Q: What does ML-r²SCAN give for the indium nitride In₅N₆ in I4̄?
A: The G is 36.5 GPa.

Task: estimate the ML-r²SCAN result for the V-Co-Sc compound VCo₇Sc₂ in I4/mmm.
Answer: G 57 GPa

Task: estimate the ML-r²SCAN result for the titanium cobalt copper antimonide Ti₃Co₂Cu₂Sb₄ in R3̄m.
Answer: G 53 GPa

Task: estimate the ML-r²SCAN result for the gadolinium technetium oxide Gd₂Tc₂O₇ in Fd3̄m.
Answer: G 97 GPa

Task: estimate the ML-r²SCAN result for the Nb-V-Mn compound Nb₃VMn₂ in P4/mmm.
Answer: G 74 GPa

Task: estimate the ML-PBEsol result for Pd₃Hg₈Sn₃Zr₁₀Yb₃ in Pnma.
Answer: G 39.7 GPa

Q: What does ML-r²SCAN give for the Ta-Pd-Ni compound TaPd₆Ni in I4/mmm?
A: The G is 76 GPa.

Task: estimate the ML-r²SCAN result for the samarium magnesium sulfide Sm₂MgS₄ in Fd3̄m.
Answer: G 23.9 GPa

Q: What does ML-r²SCAN give for Na₅TbTe₂Pt₂O₁₄ in Cm?
A: The G is 50 GPa.

Q: What does ML-r²SCAN give for Hf3CdInAu in P42/mcm?
A: The G is 50 GPa.

Task: estimate the ML-r2SCAN+U result for Cu₂MnTiBa₂O₇ in P1.
Answer: G 44.7 GPa

Q: What does ML-r²SCAN give for the calcium yttrium hafnium carbide CaYHf₂C₄ in R3̄m?
A: The G is 95 GPa.

Task: estimate the ML-r2SCAN+U result for the actinium nickel scandium oxide Ac₂NiScO₆ in P1̄.
Answer: G 75 GPa

Q: What does ML-r²SCAN give for the V-W compound VW₃₁ in Fm3̄m?
A: The G is 159 GPa.

Task: estimate the ML-r²SCAN result for TaNbAl9Zn14 in Pmc21.
Answer: G 52 GPa

Q: What does ML-r²SCAN give for the Zr-V-W compound ZrV₈W₃ in P3m1?
A: The G is 77 GPa.

Q: What does ML-r²SCAN give for Ag3As2RhPb3S9 in P1?
A: The G is 15.1 GPa.

Q: What does ML-r²SCAN give for the Mg-Sc-Al-Pt compound Mg₂ScAlPt₂ in P6̄2m?
A: The G is 32.2 GPa.

Task: estimate the ML-r2SCAN+rVV10 result for In₂EuRb₄CsI₉ in C2/c.
Answer: G 5.5 GPa

Q: What does ML-r²SCAN give for the Ni-Pd-Cu compound NiPd₃Cu₂ in P4/mmm?
A: The G is 57 GPa.

Q: What does ML-r²SCAN give for the niobium iron silicide Nb₇Fe₂Si₇ in Fm3̄m?
A: The G is 117 GPa.

Q: What does ML-r²SCAN give for the Sr-Ca-Mg compound Sr₄Ca₈Mg in C2/m?
A: The G is 7.0 GPa.

Task: estimate the ML-r²SCAN result for the titanium platinum sulfide Ti₃Pt₂S₃ in R3̄.
Answer: G 47.5 GPa

Task: estimate the ML-r²SCAN result for the lithium manganese iridium fluoride LiMnIrF₆ in F4̄3m.
Answer: G 25.1 GPa